Surrogate-model predictions

{"formula": "SiC", "case": "W_C + V_C complex [+1], 4H", "xc": "ML-estimated r2SCAN", "energy barrier for diffusion (excluding formation) [eV]": 5.02}
{"formula": "monoclinic HfO2", "case": "interstitial vanadium diffusion, net charge +5", "xc": "estimated r²SCAN", "migration barrier [eV]": 2.19}
{"formula": "hexagonal La2O3", "case": "interstitial Re atoms [+3]", "xc": "ML-r2SCAN", "activation energy for migration [eV]": 1.56}
{"formula": "bixbyite In2O3", "case": "Ta in interstitial configuration with charge +2", "xc": "ML-predicted HSE06", "migration enthalpy [eV]": 1.76}
{"formula": "zinc-blende ZnTe", "case": "Nb on Zn moving with a neighbouring V_Zn with charge -2", "xc": "ML-estimated r2SCAN", "migration barrier [eV]": 1.53}
{"formula": "bulk 2H-WSe2", "case": "Fe_i in charge state +1", "xc": "surrogate r2SCAN", "diffusion barrier [eV]": 0.97}
{"formula": "Ga2O3", "case": "substitutional Sr on the Ga sublattice diffusing with a Ga vacancy in charge state -4, β-phase", "xc": "surrogate r2SCAN", "activation energy for migration [eV]": 2.36}
{"formula": "GaN", "sg": "P63mc", "case": "Cu_Ga-V_Ga pair in the -4 charge state, wurtzite", "xc": "ML-r2SCAN", "long-range migration barrier [eV]": 2.06}
{"formula": "Al2O3", "sg": "R-3c", "case": "Li_Al–V_Al complex in charge state -5, corundum", "xc": "surrogate r2SCAN", "kinetic barrier to long-range diffusion [eV]": 2.2}
{"formula": "bixbyite Sc2O3", "case": "Sb on interstitial sites [-1]", "xc": "surrogate r2SCAN", "kinetic barrier to long-range diffusion [eV]": 1.24}
{"formula": "ZrSiO4", "sg": "I41/amd", "case": "C migration by the vacancy mechanism, zircon-type, on O's site, paired with a vacancy of O, charge +2", "xc": "ML-r2SCAN", "migration barrier [eV]": 2.23}
{"formula": "LiTaO3", "case": "interstitial W in the +3 charge state, rhombohedral", "xc": "surrogate HSE06", "diffusion barrier [eV]": 2.56}
{"formula": "tetragonal ZrO2", "case": "Zn_int in charge state +2", "xc": "ML-estimated HSE06", "migration barrier [eV]": 1.76}
{"formula": "CdTe", "sg": "F-43m", "case": "C in interstitial configuration in charge state 0, zinc-blende", "xc": "estimated HSE06", "kinetic barrier to long-range diffusion [eV]": 0.88}
{"formula": "zinc-blende ZnSe", "case": "vacancy-mediated In_Zn (V_Zn partner) carrying total charge -1", "xc": "ML-predicted HSE06", "activation energy for migration [eV]": 1.5}
{"formula": "rutile TiO2", "case": "Au_int [-1]", "xc": "ML-HSE06", "energy barrier for diffusion (excluding formation) [eV]": 1.2}
{"formula": "TaN", "case": "Ba_Ta bound to a nearest-neighbour Ta vacancy, WC-type", "xc": "surrogate r2SCAN", "migration enthalpy [eV]": 4.14}
{"formula": "YF3", "sg": "Pnma", "case": "interstitial Ga atom in the +1 charge state, orthorhombic", "xc": "ML-predicted HSE06", "activation energy for migration [eV]": 0.93}
{"formula": "rutile SnO2", "case": "Ge atom at an interstitial site in the +4 charge state", "xc": "estimated r2SCAN", "activation energy for migration [eV]": 0.44}
{"formula": "CoSi2", "case": "Co-site Te with an adjacent Co vacancy, fluorite-type", "xc": "estimated r2SCAN", "migration barrier [eV]": 3.12}
{"formula": "bcc Nb", "case": "vacancy-assisted In on Nb sites (with V_Nb)", "xc": "ML-predicted r2SCAN", "rate-limiting migration barrier [eV]": 1.07}
{"formula": "SiO2", "sg": "P3221", "case": "I hopping via vacancies, α-quartz, on O's site, paired with a vacancy of O, charge +3", "xc": "ML-estimated r2SCAN", "long-range migration barrier [eV]": 3.78}
{"formula": "CaF2", "sg": "Fm-3m", "case": "interstitially diffusing Br in the -1 charge state, fluorite-type", "xc": "surrogate r2SCAN", "migration barrier [eV]": 0.76}
{"formula": "MoS2", "sg": "P63/mmc", "case": "Cl in interstitial configuration [+1], bulk 2H", "xc": "ML-estimated r2SCAN", "energy barrier for diffusion (excluding formation) [eV]": 0.72}